Estimates for ideal, clean interfaces

## tetragonal Ni3P(110) deposited on marcasite-type NiSb2(010)
ML-predicted r2SCAN+rVV10 results
work of interfacial separation: 1.7 J m-2

## Sc(0001) on Al-terminated V2AlC(0001)
ML-predicted r2SCAN+rVV10 results
remark: this method has passed no lab check, and failed one on pairs that react
work of separation (WoS): 3.2 J m-2

## P63/mmc Nb4AlC3(0001) on P63/mcm Y5Si3(0001)
ML-predicted r2SCAN+rVV10 results
work of interfacial separation: 3.3 J m-2

## orthorhombic Mo2C(101) deposited on orthorhombic PtSi(100)
ML-predicted r2SCAN+rVV10 results
work of interfacial separation: 3.8 J m-2

## Im-3m W(100) on Cmcm Hf3AlN(010)
ML-predicted r2SCAN+rVV10 results
work of interfacial separation: 5.2 J m-2

## Fd-3m Bi2Ru2O7(111) on Fm-3m Na2Se(111)
ML-predicted r2SCAN+rVV10 results
remark: this method failed a lab check: work of separation
work of interfacial separation: 0.7 J m-2

## hexagonal WC(10-10) deposited on hexagonal LaGa2(10-11)
ML-predicted r2SCAN+rVV10 results
work of interfacial separation: 2.8 J m-2

## CsCl-type NdCd(100) deposited on hexagonal WC(10-11)
ML-predicted r2SCAN+rVV10 results
work of interfacial separation: 3.5 J m-2

## Cu(001) on NbSi2(11−21) (C40 structure)
ML-predicted r2SCAN+rVV10 results
remark: this method has passed no lab check, and failed one on pairs that react
work of separation (WoS): 3.2 J m-2

## tetragonal FePt(100) deposited on cubic LiZn(110)
ML-predicted r2SCAN+rVV10 results
work of interfacial separation: 3.1 J m-2

## cubic Si(111) deposited on hexagonal CuScO2(10-10)
ML-predicted r2SCAN+rVV10 results
work of interfacial separation: 1.6 J m-2

## Pmc21 AlInN2(110) [wurtzite (10-10)] on I4/mmm Sr4P2O(110)
ML-predicted r2SCAN+rVV10 results
work of interfacial separation: 1.2 J m-2

## antifluorite Ir2P(100) deposited on hexagonal VP(10-10)
ML-predicted r2SCAN+rVV10 results
work of interfacial separation: 4.6 J m-2

## C2/m BaBiO3(111) on F-43m TmNiSb(110)
ML-predicted r2SCAN+rVV10 results
work of interfacial separation: 2.9 J m-2

## hexagonal VB2(10-12) deposited on L12 VRh3(100)
ML-predicted r2SCAN+rVV10 results
work of interfacial separation: 5.2 J m-2

## hexagonal Hf(0001) deposited on tetragonal ThOS(001)
ML-predicted r2SCAN+rVV10 results
remark: this method failed a lab check: work of separation
work of interfacial separation: 2.3 J m-2

## P6/mmm ThIr5(11-21) on R-3m KErTe2(0001)
ML-predicted r2SCAN+rVV10 results
remark: this method failed a lab check: work of separation
work of interfacial separation: 0.6 J m-2

## Pm-3m MgAu(111) on R-3c AlF3(0001)
ML-predicted r2SCAN+rVV10 results
remark: this method failed a lab check: work of separation
work of interfacial separation: 1.2 J m-2

## hexagonal PtSn(10-11) deposited on CsCl-type PrCd(110)
ML-predicted r2SCAN+rVV10 results
work of interfacial separation: 2.7 J m-2

## bcc K(111) deposited on AlB2-type ThNi2(10-10)
ML-predicted r2SCAN+rVV10 results
work of interfacial separation: 1.3 J m-2

## CsCl-type ThTe(110) deposited on L12 CuAu3(100)
ML-predicted r2SCAN+rVV10 results
work of interfacial separation: 2.4 J m-2

## TiSi2(111) (Fddd) deposited on hexagonal WN(0001)
ML-predicted r2SCAN+rVV10 results
work of interfacial separation: 4.4 J m-2

## cubic TiRu(110) deposited on cubic Yb(100)
ML-predicted r2SCAN+rVV10 results
work of interfacial separation: 2.6 J m-2

## cubic YP(100) deposited on tetragonal InGaP2(001) [zincblende (100)]
ML-predicted r2SCAN+rVV10 results
remark: this method failed a lab check: work of separation
work of interfacial separation: 1.2 J m-2